Properties predicted by machine learning for known or invented materials

W$_{3}$Re$_{2}$ (I4/mmm, tetragonal); ML-GGA-PBEsol; elastic shear modulus 160 GPa
SrAg(SO4)2 (P-1); ML-TASK; estimated band-gap energy 0.96 eV
Sc$_{9}$In$_{2}$Al (P4/mmm, tetragonal); ML-r²SCAN; ΔE$_{f}$ -0.32 eV/atom
MnSb on amorphous HfO2 with 4.5 O/nm² between them; ML-r²SCAN (remark: a learned potential made the glass; this method failed a lab check); Φ$_{m}$,eff 4.93 eV